Surrogate-model predictions

surrogate r2SCAN+rVV10 run on B32 LiGa (100)/3R-CuCrO₂ (11̄02) stack (remark: this method failed a lab check: work of separation) finished: work of separation = 1.29 J/m2
surrogate r2SCAN+rVV10 run on orthorhombic Ni₂Si (101)/rhombohedral RbTmO₂ (101̄1) stack (remark: this method failed a lab check: work of separation) finished: work of separation = 0.72 J/m2
surrogate r2SCAN+rVV10 run on I4/mmm Gd2BiO2(001) on P63/mmc V2AlC(0001) finished: work of separation = 3.2 J/m2
surrogate r2SCAN+rVV10 run on hexagonal Ru (101̄0)/cubic ScAl₃ (110) stack finished: work of separation = 4.09 J/m2
surrogate r2SCAN+rVV10 run on P6/mmm YSi2(10-10) on I-42d MgSiAs2(101) (remark: this method failed a lab check: work of separation) finished: work of separation = 0.98 J/m2
surrogate r2SCAN+rVV10 run on monoclinic ScTaO₄ (010)/scheelite ZrGeO₄ (001) stack finished: work of separation = 2.34 J/m2
surrogate r2SCAN+rVV10 run on Ce (111)/TaSi₂ (101̄1) (remark: this method has passed no lab check, and failed one on pairs that react) finished: work of separation = 3.05 J/m2
surrogate r2SCAN+rVV10 run on cubic LaPd₃ (100)/cubic YPt₃ (110) stack finished: work of separation = 3.73 J/m2
surrogate r2SCAN+rVV10 run on P-4m2 Ga2AsP(100) [zincblende (110)] on Pnna BiNbO4(010) finished: work of separation = 0.48 J/m2
surrogate r2SCAN+rVV10 run on P63/mmc Ta4AlC3(0001) on Fm-3m Yb(100) finished: work of separation = 2.56 J/m2
surrogate r2SCAN+rVV10 run on CaCu5-type ThIr₅ (0001)/face-centered cubic Pd (110) stack finished: work of separation = 4.22 J/m2
surrogate r2SCAN+rVV10 run on hexagonal YSi₂ (101̄0)/hexagonal TlInS₂ (0001) stack (remark: this method failed a lab check: work of separation) finished: work of separation = 0.36 J/m2
surrogate r2SCAN+rVV10 run on CrB-type TaB (010)/hexagonal TaB₂ (101̄1) stack finished: work of separation = 4.55 J/m2
surrogate r2SCAN+rVV10 run on cubic SrTl (110)/body-centered cubic Na (100) stack finished: work of separation = 0.66 J/m2
surrogate r2SCAN+rVV10 run on hexagonal Ta₂GaC (0001)/wolframite-type InNbO₄ (010) stack (remark: this method failed a lab check: work of separation) finished: work of separation = 2.84 J/m2
surrogate r2SCAN+rVV10 run on tetragonal Ba₂Nb₅O₉ (001)/rhombohedral CuGaO₂ (011̄2) stack (remark: this method failed a lab check: work of separation) finished: work of separation = 1.34 J/m2